Surrogate-model predictions

baddeleyite-type HfO₂, defect pair of an aluminum dopant on a hafnium site and an arsenic dopant on an oxygen site | ML-estimated DFT-HSE06 (remark: shallow levels aren't counted) | transition level above valence band (+6/+4) 0.96 eV